Rough figures, taken from calculations and perturbed at random.

The approximate HSE06 hybrid DFT value of the (-1/0) defect level above the top of the valence band for a complex of a W substitutional on Hf and a H interstitial defect in HfZrO₄ (#7, ordered mixed crystal) is 3.92 eV.
Estimated impurity segregation energy from the bulk for substitutional S on Si site 1 (1 Ge and 3 Si neighbors) in layer 5 of the a-Ti₀.₆₂(Si,Ge)0.38/Si₀.₅Ge₀.₅ interface (sample 3) (approximate r2SCAN (VASP, relaxed)): -0.94 eV.
Entry for hexagonal CrSb (101̄0) on a cubic CrN (100) substrate (remark: this method failed a lab check: work of separation): approximate r2SCAN+rVV10 ideal work of separation = about 1.12 J/m^2.
Our approximate r2SCAN (VASP, relaxed) estimate of the electron Schottky barrier shift Δφ_Bn for P substituting for Si in plane 3 (site 3, 4 Si neighbors) at the a-Co₀.₅₀Si₀.₅₀/Si interface, sample 2 is -0.56 eV.
Next is a complex of a N substitutional on O and an O monovacancy in alpha-Al₂O₃, where approximate HSE06 hybrid DFT puts the complex binding energy for (N_{O}-V_{O})⁰ formed from N_{O}⁻¹ + V_{O}⁺¹ (> 0 is attractive) at about 0.32 eV.
The approximate r2SCAN+rVV10 with HSE06 band edges number for the valence band offset ΔE_v (positive if lower in phosphorene) of the phosphorene/CdPSe₃ vdW heterojunction (remark: this method failed a lab check: barrier for holes) is -0.55 eV.
If you need the (+1/+2) defect level above the top of the valence band for Cl on C's site next to interstitial F in 4H-SiC (P63mc), approximate HSE06 hybrid DFT gives 2.16 eV.
Property: metastable (+1/+2) defect level below the bottom of the conduction band; system: C on N's site next to Mg on Ga's site in wurtzite GaN (P63mc); approximate HSE06 hybrid DFT value: about 1.54 eV.
This section concerns β-Ga₂O₃ (100) with a TaRu overlayer (remark: this method failed its lab check), whose hole barrier height in approximate r2SCAN with HSE06 band edges is about 2.4 eV.
System: a complex of a Ga substitutional on Al and a Ga substitutional on Al in α-Al₂O₃; functional: approximate HSE06 hybrid DFT; complex binding energy for Fermi energy at mid-gap (> 0 is attractive): about 0.2 eV.
The approximate HSE06 hybrid DFT functional places the complex binding energy for (Si_{Ge}-Fᵢ)⁻¹ formed from Si_{Ge}⁰ + Fᵢ⁻¹ (> 0 is attractive) for a complex of a Si substitutional and a F interstitial defect in diamond-cubic Ge at 0.2 eV.
For AlGaN₂ (0001) with a RuGa overlayer (remark: this method failed its lab check), approximate r2SCAN with HSE06 band edges gives the electron barrier height as 1.80 eV.
For a system consisting of largely disordered La on Al₂O₃, with 2 O/nm² at the interface (remark: a learned potential made the glass), the approximate r2SCAN meta-GGA rigid work of separation is 3.5 J/m^2.
[approximate HSE06 hybrid DFT] The (0/+1) defect level below the bottom of the conduction band for Hf on Zr's site next to a vacancy of O in monoclinic ZrO2 (P21/c) is about 0.77 eV.
Property: ΔE_m for 3D migration; system: Pt migration by the interstitial mechanism in ZnTe (F-43m, zinc-blende, charge 0); approximate HSE06 hybrid DFT value: 0.48 eV.
